Rough figures, taken from calculations and perturbed at random

In2O3, In-site Ti with an adjacent In vacancy [-2], bixbyite by approximate r2SCAN (remark: The lowest form's or the saddle's largest moves, in the smaller cell and then in HSE06, add up to over 0.8 Å, so HSE06's value is less sure) → migration enthalpy (in all three dimensions) 2.51 eV
SiO2 (P3221), interstitial Hf atom in charge state +2, α-quartz by approximate HSE06 (remark: The lowest form's or the saddle's largest moves, in the smaller cell and then in HSE06, add up to over 0.8 Å, so HSE06's value is less sure; At the highest saddle the closed shell isn't the lowest electronic state) → migration enthalpy (along [0 0 1]) 0.81 eV
GaP (F-43m), -4 state of Be on Ga moving with a neighbouring V_Ga, zinc-blende by approximate HSE06 (remark: The guest and the vacancy have formal charges of one sign, so they may repel, and be kept together only by the definition) → long-range migration barrier (in all three dimensions) 1.88 eV
TiO2 (P42/mnm), vacancy-assisted C on O sites (with V_O), q = 0, rutile by approximate r2SCAN (remark: The test that the top is a first-order saddle didn't settle) → migration barrier (in all three dimensions) 1.49 eV
cuprite Cu2O, interstitial Sb carrying total charge +1 by approximate r2SCAN (remark: The lowest form's or the saddle's largest moves, in the smaller cell and then in HSE06, add up to over 0.8 Å, so HSE06's value is less sure; In HSE06, in the smaller cell, the end of a hop relaxed to below the form that HSE06's barrier counts from, so that barrier may be too low by about 0.2 eV) → energy barrier for diffusion (excluding formation) (in all three dimensions) 0.75 eV
NiSi2 (Fm-3m), vacancy-mediated Ge diffusion, fluorite-type, on Ni's site, paired with a vacancy of Ni by approximate r2SCAN (remark: In r2SCAN the search met a form with two or more host atoms on other elements' sites, 3.1 eV under the path's top) → migration energy (in all three dimensions) 3.23 eV
SiC (F-43m), interstitial Ti atom in the +4 charge state, 3C by approximate r2SCAN → kinetic barrier to long-range diffusion (in all three dimensions) 3.3 eV
SnO, C interstitial in charge state -2, tetragonal by approximate r2SCAN (remark: In r2SCAN a form with the displaced host atom further from the guest, or the host further rearranged, lies up to 0.8 eV below the lowest compact form) → hopping barrier for long-range diffusion (within the (0 0 1) plane) 1.33 eV
GaN, Co_int in the +1 charge state, wurtzite, unpaired electrons: 2 by approximate r2SCAN → migration barrier (within the (0 0 1) plane) 1.27 eV
W (Im-3m), Nb(W) diffusing via V(W), bcc by approximate r2SCAN → activation energy for migration (in all three dimensions) 1.73 eV